# Output of a DFT surrogate for possibly hypothetical materials

Calculations on Al(Sn) in Be1 Cu2 Se4 Sn1 [I4̄] with ML-HSE06 (remark: further charges may be stable) yield a (0/−) charge transition level above the VBM of 0.05 eV.
Calculations on La1 S6 Y5(001) surface [C2/m] with ML-r2SCAN yield a work function of 3.11 eV.
Calculations on Ge2 O6 Ti1 [R3̄] with ML-HSE06, on the structure from r²SCAN yield a HSE06 electronic dielectric constant of 3.64.
Calculations on HfSiO₄ with a Hf₃Mo metal gate with ML-r2SCAN (remark: a learned potential made the glass) yield a W_sep (unrelaxed) of 2.92 J/m².
Calculations on NaNbO₃/YGaO₃ grown on La₀.₅Y₀.₅Al₀.₂₅Lu₀.₇₅O₃(001) with an ML model of a dielectric-dependent hybrid + spin-orbit coupling (remark: this method failed a lab check) yield a VBO (NaNbO₃ relative to YGaO₃) of 0.23 eV.
Calculations on At3 B1 F3 Ga1 Sn1 [P2₁] with ML-r²SCAN+rVV10 yield an electron effective mass of 0.58 m0.
Calculations on glassy (MgO)₀.₈₄₃(SiO₂)₀.₁₄₂(Ta₂O₅)₀.₀₁₅ with ML-r2SCAN (remark: a learned potential made the glass) yield an energy of formation per atom of -2.85 eV per atom.
With ML-r2SCAN, we obtain for the (100) surface of MgMnNb4O12 [Cmmm] a surface energy σ of 0.89 J/m².
With ML-r2SCAN, we obtain for glassy (HfO₂)₀.₆(La₂O₃)₀.₂₅(SiO₂)₀.₁₅ (remark: a learned potential made the glass) a static dielectric constant of 19.5.
Calculations on Y2ZnBi [P4/mmm] with ML-r²SCAN+rVV10 yield a plasma energy ħω_p of 3.42 eV.
Calculations on glassy Hf₂₃C₆₄N₁₃ (mass density 3.125 g cm⁻³) with ML-r²SCAN+rVV10 (remark: a learned potential made the glass) yield a Young's modulus (Y) of 441 GPa.
Calculations on Ca1 Ge1 La2 O6 [P2₁/c] with ML-r2SCAN yield an electronic contribution to the dielectric constant of 4.28.
Calculations on Au2 Ca1 In5 [Immm] with ML-r2SCAN yield a plasma energy ħω_p of 5.06 eV.
Calculations on Ca3 In1 O1 [P6₃/mmc] with ML-r2SCAN yield a shear modulus of elasticity of 22.9 GPa.
Calculations on Ag1 Ni2 Y3 [P4/mmm] with ML-r2SCAN yield a plasma energy ħω_p of 5.21 eV.
Calculations on SrGe₀.₇₅Hf₀.₂₅O₃/LaScO₃ grown on Ba₀.₅Sr₀.₅TiO₃(001) with an ML model of a dielectric-dependent hybrid + spin-orbit coupling (remark: this method failed a lab check) yield a CBO (LaScO₃ relative to SrHf₀.₂₅Ge₀.₇₅O₃) of 1.93 eV.